# Properties predicted by machine learning for real and hypothetical materials (not first-principles results)

[ML-r2SCAN+rVV10 with HSE06 band edges] I-42d CuBS2(103) on R-3c Al2O3(01-12): CBO (CuBS2 − Al2O3) = -2.43 eV
[ML-r2SCAN+rVV10] La4Co3Tc8 [P-4m2]: wavelength at the reflectance minimum = 465 nm
[ML-r2SCAN] TiScMn [I4mm]: interband ε_2 at 0.5 eV = 45.3
[ML-r2SCAN+U and PBEsol+U] LaTiSiO5 [C2/c]: sub-gap reflectivity R = 0.120
[ML-r2SCAN] Sn2CrIr3As4 [Pm-3m]: largest magnetic moment from the spin density integrated over an atomic sphere = 3.03 μB
[ML-r2SCAN] Co5Cu3Al8 [Pm-3m]: −ε_1/ε_2 at 633 nm = 0.11
[ML-HSE06] LiBaAlO3 [Cmce]: optical index n = 1.77
[ML-HSE06] FrLuPo2 [R-3m]: estimated minimum direct band gap with spin-orbit coupling = 0.99 eV
[ML-r2SCAN+U] MgMn2GaS6 [P1], at T = 300 K: coherences' conductivity κ_C as a percentage of total lattice thermal conductivity = 8.0
[ML-r2SCAN] TiGa4Mo [C2/m]: lightness in the CIE L*a*b* color space = 77.7
[ML-r2SCAN+rVV10] Sr2Ca7AsC32Cl7 [P4/mmm]: width of the hyperbolic frequency range = 0.556 eV
[ML-r2SCAN] LaZn11 [I4_1/amd]: width of the hyperbolic frequency range = 0.000 eV
[ML-r2SCAN+rVV10 shifted to the HSE06 gap] CsKSiSe2S [C2/m]: estimated energy difference ΔE (absorption onset minus band gap) = 0.426 eV
[ML-r2SCAN+rVV10 with HSE06 band edges] LiBaAs [P-6m2], O dopant on an As site, growth conditions most conducive to defect formation (remark: further charges may be stable): defect formation energy ΔH_D,q (q = 0, E_F = E_V) = 2.00 eV
[ML-r2SCAN] YZr7TaC9 [P4/mmm]: longitudinal speed of sound = 7.96 km/s
[ML-r2SCAN] BiRh7V24O72 [P-1]: E_coh per atom = 5.63 eV atom⁻¹
[ML-r2SCAN+rVV10] indium oxide [P-1], (101) facet: average surface stress (f_xx + f_yy)/2 (positive in tension) = 1.84 N/m
[ML-r2SCAN] CaAu2Ru2In [P-3m1]: wavelength at the reflectance minimum = 516 nm
[ML-r2SCAN+rVV10] (C6H10O2)Cl2 [P-1]: Debye velocity = 2.14 km/s
[ML-r2SCAN] Pd2AgAl3 [P4/mmm]: formation enthalpy with spin-orbit coupling = -0.58 eV atom⁻¹
[ML-r2SCAN] Sr3Ta5 [Cmmm]: interband ε_2 at 1 eV = 29.9
[ML-r2SCAN shifted to the HSE06 gap] Sr2HfZrO6 [Fm-3m]: long-wavelength limit of the optical refractive index n_∞ = 1.95
[ML-r2SCAN shifted to the HSE06 gap] silver gallium sulfide [Cc]: refractive index at 589 nm = 2.64
[ML-r2SCAN+U] CrZrSbO6 [P42nm]: largest magnetic moment from the spin density integrated over an atomic sphere = 2.45 μB